Machine-learning estimates for real and hypothetical materials:

crystal & symmetry & case & theory & remark & result \\
\hline
radium hafnium sulfide (RaHfS$_{3}$) & P6$_{3}$/mmc, No. 194 & S$_{i}$ diffusion, path: the easiest & ML-r²SCAN+rVV10 on a learned potential's paths & - & migration barrier E$_{m}$ 0.42 eV \\
neodymium indium oxide (Nd$_{2}$InO) & Fm$\bar{3}$m, No. 225 & - & ML-HSE06 & 4f levels left out & predicted band gap 0.00 eV \\
cesium zinc tin phosphide (Cs$_{2}$Zn$_{3}$SnP$_{4}$) & Cm, No. 8 & - & ML-r²SCAN & - & effective hole mass 0.55 mₑ \\
Sr-Cd compound Sr$_{5}$Cd$_{3}$ & I4/mcm, No. 140 & (112) surface & ML-RPBE & - & RPBE ΔE$_{ads}$(*S) -2.91 eV \\
Sr-Al-Zn compound Sr$_{5}$Al$_{5}$Zn & P$\bar{6}$m2, No. 187 & - & ML-r²SCAN & - & plasma frequency 2.35 eV \\
PuNbZnGa5Fe & Pmmm & - & ML-r²SCAN & - & plasma frequency 2.19 eV \\
amorphous SiO2/HfO2 with an oxide layer of V, at 10.9×10¹⁴ cations/cm² & - & - & ML-r²SCAN & a learned potential made the glass; this method failed a lab check; the HfO2 is largely crystalline & threshold voltage shift ΔV$_{th}$ -0.233 V \\
Sc-Rh-Bi compound ScRh$_{2}$Bi & I4/mmm, No. 139 & (213) surface & ML-r²SCAN & - & E$_{vac}$ − E$_{F}$ 3.77 eV \\
V$_{2}$Ge$_{12}$Ir$_{2}$Pb$_{3}$O$_{35}$ & P321, No. 150 & - & ML-HSE06 & - & high-frequency dielectric constant 3.78 \\
FrGaHTa$_{3}$O$_{10}$ & Pca2$_{1}$, No. 29 & - & ML-r²SCAN & - & E$_{f}$ -2.67 eV per atom \\
Fr2TiF5 & Pmmm & - & ML-r²SCAN+U and HSE06 & - & high-frequency dielectric constant 2.30 \\
Bi$_{2}$TeS$_{2}$ & R$\bar{3}$m, No. 166 & neutral bismuth vacancy defect (Vac$_{Bi}$), under bismuth-rich conditions & ML-r²SCAN+rVV10 & - & E$_{f}$ 2.95 eV \\